# Approximate values from a learned model (not calculations)

Calculations on trigonal B2CCl2 (P-3m1, #164) (T/K = 300) with ML-r²SCAN yield a heat-capacity-weighted mean anharmonic linewidth relative to frequency (%) of 0.56.
Calculations on tetragonal MgSnAs2 (I-42d, #122) (T/K = 300) with ML-r²SCAN yield a heat-capacity-weighted mean anharmonic linewidth relative to frequency (%) of 0.66.
With ML-r2SCAN+rVV10, we obtain for Rb2LiSb (Cmcm) (at 300 K) a heat-capacity-weighted mean anharmonic linewidth relative to frequency (%) of 3.99.
Calculations on monoclinic LiGaI3 (P21/m, #11) (T/K = 300) with ML-r2SCAN+rVV10 yield a heat-capacity-weighted mean anharmonic linewidth relative to frequency (%) of 6.38.
With ML-r²SCAN, we obtain for Dy2CF2 (P-3m1) (at 300 K) a heat-capacity-weighted mean anharmonic linewidth relative to frequency (%) of 2.41.
With ML-r²SCAN, we obtain for trigonal Si31C33 (P3m1, #156) (T/K = 300) a heat-capacity-weighted mean anharmonic linewidth relative to frequency (%) of 0.13.
With ML-r2SCAN+rVV10, we obtain for rhombohedral RbErS2 (R-3m, #166) (T/K = 300) a heat-capacity-weighted mean anharmonic linewidth relative to frequency (%) of 1.42.
Calculations on trigonal Bi2Ge2Se5 (P-3m1, #164) (T/K = 300) with ML-r²SCAN yield a heat-capacity-weighted mean anharmonic linewidth relative to frequency (%) of 5.19.